Note: every value here is a machine-learned estimate of the named method's result; none was calculated or measured. Some random noise has been added.

For the amorphous Zr0.6Tm0.4O1.54N0.17/Si(001) heterointerface hosting a single Pt interstitial (remark: an idealized interface; a learned potential made the glass), the ML-predicted r2SCAN bulk-to-interface segregation energy is about -0.52 eV.
We report the ML-predicted r2SCAN best-site segregation energy for vanadium at an interstitial site placed at the EuSi2-on-Si(001) interface (remark: an idealized interface) as -3.10 eV.
For an interstitial O atom at the Si(001) face beneath a layer of RhBi (remark: an idealized interface), the ML-predicted r2SCAN bulk-to-interface transfer energy (dopant energy at the best interface site minus that in the semiconductor) is -0.8 eV.
For the As-on-Si substitution at an interface site in the Zn (hcp)/Si(110) stack (remark: an idealized interface), we find the ML-predicted r2SCAN segregation energy (minimum dopant energy over interface sites minus its energy within the semiconductor) to be about -1.2 eV.
For reference, the ML-predicted r2SCAN segregation energy (energy change on moving the dopant from inside the semiconductor to its most stable interface site) for an interstitial W atom at the junction of TiOs and Si(111) (remark: an idealized interface) is about -2.5 eV.
Estimated best-site segregation energy for an extra Ti atom between lattice sites at an interface site in the Mo3Ga/Si(110) stack (remark: an idealized interface) (ML-predicted r2SCAN): -1.74 eV.
In ML-predicted r2SCAN, the interface segregation energy (lowest-energy interface site minus semiconductor bulk site) associated with the Zn interstitial at an interface site in the YSb (rock salt)/Si(001) stack (remark: an idealized interface) is about -2.2 eV.
Note that the ML-predicted r2SCAN interface segregation energy (referenced to the dopant inside the semiconductor, negative if the best interface site attracts it) for N at an interstitial site located at the Ge(111)/Ta boundary (remark: an idealized interface) is -5.74 eV.
For the Sn-on-Si substitution at the interface of GdSi on SiGe(001) (remark: an idealized interface), ML-predicted r2SCAN gives the solute segregation energy (energy with the dopant at its preferred interface site less that with it in the semiconductor) as -0.9 eV.
The ML-predicted r2SCAN number for the segregation energy (energy change on moving the dopant from inside the semiconductor to its most stable interface site) of the C-on-Si substitution at the interface that Si(110) forms with Ir (fcc) (remark: an idealized interface) is -1.6 eV.
For the segregation energy (energy change on moving the dopant from inside the semiconductor to its most stable interface site) for Mg substituting for Si at an interface site in the YAu (relaxed from COD 1510318)/Si(110) stack (remark: an idealized interface), the ML-predicted r2SCAN value is about -3.3 eV.
This section concerns As on the Si sublattice at the Si(110) face beneath a layer of CuS2 (relaxed from COD 9000742) (remark: an idealized interface), whose dopant segregation energy in ML-predicted r2SCAN is -0.4 eV.
Property: segregation energy (dopant energy at the best interface site minus that inside the semiconductor); system: the Cr interstitial sitting between the La film and the Si(110) surface (remark: an idealized interface); ML-predicted r2SCAN value: -1.9 eV.
Modelling the La (fcc)/Si(110) interface with a substitutional Ge atom (remark: an idealized interface) with ML-predicted r2SCAN, one finds that the interface segregation energy (lowest-energy interface site minus semiconductor bulk site) is about -0.01 eV.
The ML-predicted r2SCAN number for the segregation energy (minimum dopant energy over interface sites minus its energy within the semiconductor) of the N interstitial at an interface site in the YPt3/Ge(111) stack (remark: an idealized interface) is -2.1 eV.
Within the ML-predicted r2SCAN approximation, the bulk-to-interface transfer energy (dopant energy at the best interface site minus that in the semiconductor) for an extra B atom between lattice sites at the plane of contact between TiIr3 and Si(001) (remark: an idealized interface) takes the value -3.2 eV.
The ML-predicted r2SCAN data give the dopant segregation energy (best interface site relative to the semiconductor interior, negative if the interface is preferred) for the Mn interstitial at the interface that Si(110) forms with HfRh3 (remark: an idealized interface) as about -3.43 eV.
Estimated segregation energy for B on a host lattice site placed at the Ti2Pd (relaxed from COD 1522585)-on-Si(110) interface (remark: an idealized interface) (ML-predicted r2SCAN): -0.9 eV.
